A fitted model's guesses for known or invented materials (not calculations).

- CuNiAs2P2 (Immm, no. 71): ML-r2SCAN mean linear thermal expansion at 300 K 10.8 ppm/K